Machine-learning estimates, not calculations

formula; symmetry; system; method; result
β-Si3N4; P63/m; nearest-neighbour configuration of the Sn_Si substitutional defect and a single P atom replacing Si; ML-HSE06; pair binding energy for a Fermi level at the valence band's top 0.14 eV
monoclinic HfO2; -; substitutional C on the Hf site next to the Ni interstitial; ML-HSE06; binding energy (positive if they attract) (between neutral defects) 2.2 eV
wurtzite AlN; -; complex of Fe at an Al site and an Y_Al substitution; ML-estimated HSE06; energy gain upon Fe_Al(+1) + Y_Al(0) → Fe_Al–Y_Al(+1) 0.23 eV
wurtzite GaN; P63mc; Y replacing a Ga atom beside F on the N site; ML-estimated HSE06; energy gain upon F_N(+2) + Y_Ga(0) → F_N–Y_Ga(+2) 0.51 eV
germanium; -; complex of Zn substituting for Ge and the Al_Ge substitutional defect at nearest-neighbour separation; surrogate HSE06; binding energy of the -1 complex -0.13 eV
cubic diamond (C); -; nearest-neighbor pair of selenium substituting for carbon and germanium substituting for carbon; estimated HSE06; binding energy (positive if they attract) (between neutral defects) -0.75 eV
3C-SiC; -; Sb on C's site next to interstitial Cu; estimated HSE06; energy gain upon Sb_C(+1) + Cu_i(-1) → Sb_C–Cu_i(0) 0.76 eV
wurtzite BeO; P63mc; Ni_i defect and Ni at an interstitial site on neighbouring sites; ML-HSE06; neutral-state association energy 0.65 eV
cubic InP; F-43m; Cl occupying one P site with the Cl_P substitutional defect as its nearest neighbour; estimated HSE06; complex binding energy for total charge +2 0.51 eV
rutile SnO2; -; Ca_Sn-H_i pair; surrogate HSE06; defect-pair binding energy for Ca_Sn(-2) + H_i(+1) → Ca_Sn–H_i(-1) 1.4 eV
zinc-blende GaAs; -; complex of S at a site normally held by As and an interstitial Ni atom at nearest-neighbour separation; ML-HSE06; fixed-charge binding energy (q = +1) 0.09 eV
θ-Al2O3; -; La on Al's site next to interstitial Cl; ML-estimated HSE06; complex binding energy with E_F at the conduction band's bottom 0.69 eV
wurtzite ZnO; P63mc; nearest-neighbor pair of Ti substituting for Zn and Mo replacing a Zn atom; estimated HSE06; binding energy (positive if they attract) (Fermi level at the valence band's top) -2.24 eV
InGaZnO4; P2/m; Zr occupying one Zn site paired with the Br_O substitutional defect at nearest-neighbour distance, an ordered alloy; ML-estimated HSE06; binding energy evaluated at mid-gap -0.77 eV
HfSiO4; I41/amd; nearest-neighbour configuration of As on the Hf sublattice and Mg substituting for Hf; ML-predicted HSE06; fixed-charge binding energy (q = +1) 0.46 eV
zinc-blende SiGe; -; La replacing a Ge atom beside a B_Si substitution, an ordered alloy; estimated HSE06; energy released by the reaction B_Si(-1) + La_Ge(+1) → B_Si–La_Ge(0) 0.96 eV